Approximate values from a learned model

formula  space group  method  single-crystal elastic constant C33 [GPa]
Ti2MnPt3  Cmmm  ML-r²SCAN  306
La10YScZn4 intermetallic  I4/mcm  ML-r²SCAN  53
CdPd5As  P4/mmm  ML-r²SCAN  213
Pt4Sb3Ga  R3  ML-r²SCAN  174
Sb2O3  P2_12_12_1  ML-r²SCAN+rVV10 and r²SCAN  60
SrMg4TiO(PO4)4  P42_12  ML-r²SCAN  158
barium manganese indium selenide BaMnIn4Se8  Cm  ML-r²SCAN+rVV10 and PBEsol+U  54
Rh4Pd2Be5  I4mm  ML-r²SCAN  301
Pr6Mn2Ga3Co4S3  P42/mmc  ML-r²SCAN  126
Hf2ZnAl3 intermetallic  R-3m  ML-r²SCAN  267
yttrium rhodium palladium boride Y2Rh4Pd2B  I4/mmm  ML-r²SCAN  272
SiAg3SbS5  Imm2  ML-r²SCAN  67
NiTeF6  R-3  ML-r²SCAN+U  66
Ba2SmCu2GaO7  R3m  ML-r²SCAN  211
Ca32Ag7Pt intermetallic  Fdd2  ML-r²SCAN  33
CaY5S6  C2/m  ML-r²SCAN  134
hafnium technetium oxide Hf3Tc2O9  P-1  ML-r²SCAN  324
strontium sodium ruthenium oxide Sr2NaRuO6  R3  ML-r²SCAN  110
tungsten iridium copper boride W2Ir2CuB5  Imm2  ML-r²SCAN  526
LaMg9Rh3 intermetallic  P3_212  ML-r²SCAN  101
potassium zirconium nitride KZr3N4  R-3m  ML-r²SCAN  280
Sr3Ge2Si2  C2/m  ML-r²SCAN  91
Sc3In6Fe3Si4Rh2  C2  ML-r²SCAN  169
CaMgAsI  R-3m  ML-r²SCAN+rVV10  38